Estimates from a network trained on simulations:

| Compound | Symmetry | Functional | Result |
|---|---|---|---|
| ScZrCu2As3(11-20) | #160 | an ML model of the study of adsorption in HSE06+D4 (starting from r2SCAN's structures) | ΔE_O* (HSE06+D4) -0.76 eV |
| NaV5S8(110) | #8 | ML-RPBE | adsorption energy of atomic carbon at the GGA-RPBE level 3.57 eV |